Compound & Space group & Case & Method & Remark & Result \\
\hline
Sr$_{4}$CaPd & C2/c & - & ML-DFT-r2SCAN & - & plasma frequency 2.19 eV \\
Sr$_{2}$O$_{2}$(TeO$_{3}$) & Aem2 & (100) face & an ML model of the study of adsorption in HSE06 (starting from r²SCAN's structures) & - & adsorption energy of H by HSE06 -0.39 eV \\
junction between In$_{x}$Ga$_{1-x}$As (x = 0.25) and Cd$_{x}$Mg$_{1-x}$S (x = 0.0625) (substrate: GaAs(001)) & - & - & ML-HSE06 with spin–orbit coupling & this method failed a lab check & electron barrier from the first layer into the second 0.72 eV \\
SrSn$_{4}$Te$_{5}$ & Immm & - & ML-r²SCAN+rVV10 & - & mean electron mass 0.172 electron masses \\
Fd-3m SrPd2(100) on P42/mnm SnO2(100) & - & - & ML-r²SCAN+rVV10 with HSE06 band edges & this method failed a lab check & electron barrier -0.45 eV \\
RaSr3Si4O12 & Cmc21 & (100) surface & ML-r²SCAN+rVV10 & - & surface energy 1.02 J/m² \\
LiMgRuAl & F-43m & - & ML-DFT-r2SCAN & - & plasma frequency 5.35 eV \\
MgS0.5Se0.5/In0.375Al0.625P on MgS0.3125Te0.6875(001) & - & - & ML-HSE06 with spin–orbit coupling & this method failed a lab check & hole barrier from the first layer into the second -1.39 eV \\
melt-quenched amorphous SnO$_{2}$–ZnO–SiO$_{2}$–MgO (42 mol% SnO$_{2}$, 38 mol% ZnO, 14 mol% SiO$_{2}$, 6 mol% MgO) & - & - & ML-r²SCAN+rVV10 & a learned potential made the glass & formation energy -1.95 eV/atom \\
La$_{5}$Si & P4$_{1}$32 & - & ML-DFT-r2SCAN & - & plasma frequency 1.87 eV \\
stack of two FeBr$_{2}$ monolayers & - & - & ML-r²SCAN+rVV10 & this method failed a lab check & work of separation 0.214 J/m² \\
Li$_{7}$Ti$_{7}$Nb$_{5}$O$_{30}$ & P3 & - & ML-DFT-r2SCAN & - & electronic permittivity 5.19 \\
LaY3O6 & P21/m & (30-1) surface, from the bulk band edges & ML-DFT-HSE06 & - & ionization potential 6.77 eV \\
fergusonite GdNbO$_{4}$ & - & - & ML-r²SCAN, quasi-harmonic to first order & - & mean linear thermal expansion at 300 K by r2SCAN 10.4 10⁻⁶/K \\
ScZrTe$_{6}$ & Pm & - & ML-DFT-HSE06 & - & predicted band gap 0.00 eV \\
RbInGe$_{4}$ & C2 & - & ML-DFT-HSE06 & - & predicted band gap 0.89 eV \\
CrSb2 & C2/m & (10-1) surface & ML-DFT-r2SCAN & - & work function 4.60 eV \\
Ba$_{2}$SrWN$_{4}$ & Fddd & Sr vacancy diffusion, ion charge: 2, path: the easiest & ML-HSE06 on a learned potential's paths & - & migration barrier 2.18 eV \\
(001) Ti$_{2}$Se surface & C2/m & - & ML-RPBE & - & adsorption energy of H by RPBE -0.69 eV \\
stack of two GaSi monolayers & - & - & ML-r²SCAN+rVV10 & this method failed a lab check & work of separation 0.358 J/m² \\
NaBiO$_{3}$(0001) (R$\bar{3}$)/LaAlO$_{3}$(0001) (R$\bar{3}$c) heterointerface & - & - & ML-r²SCAN+rVV10 with HSE06 band edges & - & valence offset (film less substrate) -1.13 eV \\
(01$\bar{1}$) Mg$_{3}$MoN$_{4}$ surface & P$\bar{1}$ & - & ML-r²SCAN+rVV10 & - & surface energy 1.20 J/m² \\
(100) NiB$_{3}$ surface & Pm$\bar{3}$ & - & ML-DFT-r2SCAN & - & work function 5.21 eV \\
Ir(001) on NbSi2(11−21) (C40 structure) & - & - & ML-r²SCAN+rVV10 & this method failed a lab check & work of separation 5.36 J/m² \\